Crystal & Space group & Theory & Result \\
\hline
CoHgSe$_2$ & P6$_3$mc, No. 186 & ML-r2SCAN+rVV10 shifted to the HSE06 gap & α at 589 nm (direct transitions only) 13 per μm \\
Y$_4$PtCu$_3$ & R$\bar{3}$m, No. 166 & ML-r²SCAN & imaginary part of the interband dielectric function at 2 eV 6.6 \\